Q: What does ML-r2SCAN with HSE06's shift give for amorphous Ta19.9Nb7.2Zr1.7O71.2 (remark: a learned potential made the glass; this method failed a lab check)?
A: The estimated E_Tauc is 4.41 eV.

Task: estimate the ML-DFT (PBEsol) result for Bi2Zn3O6 (space group Cmmm).
Answer: modulus of elasticity in shear 29.8 GPa

Q: What does ML-r2SCAN with HSE06 band edges give for a V2C/GaAs(100) Schottky junction (remark: this method failed a lab check)?
A: The E_c − E_F at the interface is 0.57 eV.

Q: What does ML-DFT (r2SCAN) give for amorphous Mg66Si25Sc9 oxide (remark: a learned potential made the glass)?
A: The formation energy per atom (ΔE_f) is -2.98 eV atom⁻¹.

Q: What does ML-DFT (r2SCAN) give for GaW on amorphous ZrO2 with 2 O/nm² between them (remark: a learned potential made the glass; this method failed a lab check)?
A: The effective work function (EWF) is 4.21 eV.

Q: What does ML-r2SCAN with HSE06 band edges give for interstitial In in SrIn2O4 (space group P21/m) (in the growth that favours it most) (remark: further charges may be stable)?
A: The formation energy with the Fermi level at midgap is 0.96 eV.

Task: estimate the ML-r2SCAN+rVV10 result for CuZn(110) deposited on TiN(110) (rock salt structure) (remark: this method failed a lab check).
Answer: interfacial work of separation 2.65 J/m²

Q: What does ML-r2SCAN+rVV10 give for YSb(100) (Fm-3m) deposited on GeO2(110) (P42/mnm) (remark: this method failed a lab check)?
A: The interfacial work of separation is 1.07 J/m².